Values estimated by a neural network for known or invented materials

| crystal | space group | theory | longitudinal sound velocity vL [km s⁻¹] |
|---|---|---|---|
| CoMnCr2O8 | F222 | ML-r2SCAN+U | 7.32 |